At the ML-r2SCAN+U level, MnSnCuF6 in P4_2nm, no. 102 shows a largest local spin moment inside an integration sphere of 4.3 μ_B.